Learned estimates of DFT results for materials that may not exist:

- Li2NiO2 in R-3m: ML-r2SCAN+U and HSE06 ε_inf 3.66
- 6H-SiC(0001)/TaGe2 interface: ML-r2SCAN with HSE06 band edges (remark: this method failed a lab check) Schottky barrier to the conduction band 1.12 eV